ML estimates.

1. ThScSe4S2 (space group Cmcm): ML-HSE06 hybrid DFT estimated band gap 0.58 eV
2. hexagonal Bi4CoTi14Ta2As2 (space group P-62m, no. 189): ML-r2SCAN meta-GGA energy of formation -0.36 eV/atom
3. AlVNi15RuRh2 (space group Pm): ML-r2SCAN meta-GGA estimated band gap 0.00 eV
4. trigonal SnInTe3 (space group P-31m, no. 162), at 300 K: ML-r²SCAN+rVV10 isotopically pure lattice thermal conductivity 1.34 W/(m K)
5. rhombohedral Sb2Te2Se(0001) on top of trigonal Cs2PtC2(11-20): ML-r²SCAN+rVV10 (remark: this method failed a lab check) work of separation 0.38 J/m²
6. Zn(0001) coating on Si-terminated V3Si(111): ML-r²SCAN+rVV10 (remark: this method failed a lab check) work of separation 2.65 J/m²
7. a-SiO2/a-HfO2 (oxide layer: 50% Al + 50% Gd): ML-r2SCAN meta-GGA (remark: a learned potential made the glass; this method failed a lab check; the HfO2 is largely crystalline) threshold shift -0.207 V
8. hexagonal Ti2MgSe3 (space group P63/mmc, no. 194), migration of the Mg interstitial, path: the easiest: ML-r²SCAN+rVV10 on a learned potential's paths migration barrier 0.55 eV
9. tetragonal BeAc5Se4 (space group I4/m, no. 87): ML-r²SCAN+rVV10 plasma frequency 2.40 eV
10. tetragonal Ag2Ca5Sb (space group I4/mcm, no. 140): ML-r2SCAN meta-GGA plasma frequency 2.27 eV
11. amorphous Zr51Nb41Lu8 oxide: ML-r²SCAN+rVV10 (remark: a learned potential made the glass) density 5.40 g/cm³
12. triclinic Na3NiO8 (space group P1, no. 1): ML-r²SCAN+U energy of formation -0.85 eV/atom